Task: estimate the ML-r2SCAN+rVV10 with HSE06 band edges result for a graphite contact to ML molybdenum disulfide (remark: this method failed a lab check).
Answer: electron barrier 0.37 eV

Task: estimate the ML-r2SCAN+rVV10 with HSE06 band edges result for monolayer α-In2Se3 (octahedral In down) on Pb(111) (remark: this method failed a lab check).
Answer: electron barrier -0.53 eV